## tetragonal Mo2N(001)/trirutile MgSb2O6(001)
ML-r2SCAN+rVV10 results
remark: this method failed a lab check
interfacial work of separation: 3.46 J/m²

## cubic LaTe(100)/cubic SrTiO3(100)
ML-r2SCAN+rVV10 results
remark: this method failed a lab check
interfacial work of separation: 1.45 J/m²

## hexagonal NiAs(10-10)/Ba2AsF(0001) (R-3m)
ML-r2SCAN+rVV10 results
remark: this method failed a lab check
interfacial work of separation: 0.72 J/m²

## cubic CdTe(110)/cubic CdS(110)
ML-r2SCAN+rVV10 results
remark: this method failed a lab check
interfacial work of separation: 0.53 J/m²

## orthorhombic YGe(001)/hexagonal K3As(0001)
ML-r2SCAN+rVV10 results
remark: this method failed a lab check
interfacial work of separation: 0.66 J/m²

## tetragonal Ba2ZnN2(110)/hexagonal GaN(0001)A, coincidence cell 2
ML-r2SCAN+rVV10 results
remark: this method failed a lab check
interfacial work of separation: 1.98 J/m²

## cubic PtAl(100)/cubic LuMg(100)
ML-r2SCAN+rVV10 results
remark: this method failed a lab check
interfacial work of separation: 3.09 J/m²

## β-Co(111)/orthorhombic CaH2(011)
ML-r2SCAN+rVV10 results
remark: this method failed a lab check
interfacial work of separation: 1.74 J/m²

## Pnma Ni2Si(001) on Fm-3m LaTe(100)
ML-r2SCAN+rVV10 results
remark: this method failed a lab check
interfacial work of separation: 2.11 J/m²

## Co2Si-type Ni2Ge(001)/tetragonal CuGaS2(101), coincidence cell 2
ML-r2SCAN+rVV10 results
remark: this method failed a lab check
interfacial work of separation: 1.66 J/m²

## body-centered cubic Ra(100)/monoclinic Cu2SiS3(010)
ML-r2SCAN+rVV10 results
remark: this method failed a lab check
interfacial work of separation: 1.71 J/m²

## hexagonal Nd(0001)/trigonal Mg3Nb6O11(11-20)
ML-r2SCAN+rVV10 results
remark: this method failed a lab check
interfacial work of separation: 2.48 J/m²

## cubic TiRu(110)/cubic LaNi2(110)
ML-r2SCAN+rVV10 results
remark: this method failed a lab check
interfacial work of separation: 3.50 J/m²

## monoclinic Sr2Ru3O10(110)/tetragonal Pt2Si(112)
ML-r2SCAN+rVV10 results
remark: this method failed a lab check
interfacial work of separation: 2.12 J/m²

## TiO2(110) (P42/mnm)/hexagonal MgTe(11-20)
ML-r2SCAN+rVV10 results
remark: this method failed a lab check
interfacial work of separation: 0.63 J/m²

## hexagonal Hf(0001)/rhombohedral LaAlO3(11-20), coincidence cell 2
ML-r2SCAN+rVV10 results
remark: this method failed a lab check
interfacial work of separation: 2.23 J/m²